Machine-learning estimates, not calculations

Task: estimate the estimated r2SCAN+rVV10 result for Li(110) in contact with ZrSiO$_4$(100) (zircon structure) (remark: this method failed a lab check: a work of adhesion's change between two substrates).
Answer: separation work 1.25 J/m2

Task: estimate the estimated r2SCAN+rVV10 result for cubic CuI(110)/rhombohedral Al$_2$O$_3$(0001).
Answer: ideal work of separation (W$_{sep}$) 0.36 J/m2